Surrogate-model predictions for possibly hypothetical materials (not calculations):

compound, symmetry, system, functional, remark, result
RaFeIO6, P312, -, ML-r2SCAN shifted to the HSE06 gap, -, refractive index at 589 nm (along c) 1.85
YAcNi4Ge2, P-6m2, -, ML-r²SCAN, -, daylight through a 10 nm film 35.5 %
Mg2GeO4, P21/c, "substitutional vanadium on the Ge site, growth conditions giving the lowest defect formation energy", ML-r2SCAN with HSE06 band edges, further charges may be stable, formation energy with Fermi level at valence band top (charge 0) 0.55 eV
ZrAl5Ir2Rh2, I-43m, -, ML-r²SCAN, -, permittivity at 633 nm (ε1) 4.5
LiCuZrS3, Cmcm, -, ML-r²SCAN, -, refractive index 2.96
V2Co2GaP, I-42d, -, ML-r2SCAN shifted to the HSE06 gap, -, refractive index at 589 nm (along c) 6.53
Ba18BiV11O48, Cm, -, ML-r²SCAN, -, universal anisotropy index 0.243
Sr2RhCeO6, Fm-3m, -, ML-r²SCAN, -, spin polarisation of current -100 %